Please note that all values here are machine-learned estimates of the indicated method's results, not actual calculations or measurements. Some random noise has been added.

The estimated r2SCAN+rVV10 functional places the film-substrate work of separation (including relaxation, with the impurity remaining on the surface where it is more stable) for the Rh(001)-on-O-terminated delafossite-type PdCoO2(0001) interface carrying 8.5 atoms of carbon per square nanometre (remark: this method has passed no lab check, and failed one on pairs that react) at 2.4 J/m^2.
Within the estimated r2SCAN+rVV10 approximation, the relaxed adhesion energy (work per area to split the interface, minimized over which surface keeps the impurity) for Pb(111) deposited over chlorine at 3/4 monolayer coverage on Si-terminated caesium chloride-type RuSi(111) (remark: this method has passed no lab check, and failed one on pairs that react) takes the value about 0.3 J/m^2.
Within the estimated HSE06 hybrid DFT approximation, the total cluster binding energy for the dopant-decorated vacancy Te3SV in Ge (remark: all defects neutral) takes the value about 8.8 eV.
Question: For an extra chromium atom between lattice sites sitting between the Ca0.8Ge0.2O1.2 film and the SiGe(100) surface (remark: an idealized interface; a learned potential made the glass), what is the energy of segregation (dopant at the optimal interface site minus dopant in the semiconductor) in estimated r2SCAN meta-GGA? Answer: about -1.4 eV.
As for the Ni(111)/bixbyite-type Y2O3(110) boundary decorated with 1.1e15 titanium atoms per square centimetre (remark: this method failed a lab check: a work of adhesion's change between two substrates), the relaxed work of separation (impurity left on the energetically preferred surface) with estimated r2SCAN+rVV10 comes out at 2.4 J/m^2.
Property: association energy (isolated defects minus complex) for neutral pair from neutral constituents; system: the vacancy-Ru pair (V_La–Ru_i) in rhombohedral perovskite AlLaO3; estimated HSE06 hybrid DFT value: about 6.8 eV.
